Rough figures, taken from calculations and perturbed at random.

For the energy change on moving the impurity from bulk silicon to the interface of substitutional In on Ge or Si sites at the Ge/Si(001) interface (0.84×10¹⁴ per cm²), approximate r²SCAN yields -0.4 eV.
Question: For substitutional Si on the Al, Ga or In site at the In0.5Al0.5As/In0.5Ga0.5As(001) heterointerface (1.44×10¹⁴ per cm²), what is the energy to transfer the dopant from the In0.5Al0.5As interior to the interface in approximate r²SCAN? Answer: about -0.2 eV.
With approximate r²SCAN, the energy change on moving the impurity from bulk germanium to the interface for the Cu interstitial at the interface between the Ge layer and the underlying Si0.25Ge0.75(001) (0.79×10¹⁴ per cm²) (remark: another sort of site lies lower; the alloy is an ordered stand-in) is -0.11 eV.
Method: approximate r²SCAN; property: energy to transfer the dopant from the Si0.5Ge0.5 interior to the interface; structure: S in place of Ge or Si at the interface of Si0.5Ge0.5 on Si(110) (1.19×10¹⁴ per cm²) (remark: the alloy is an ordered stand-in); value: 0.0 eV.
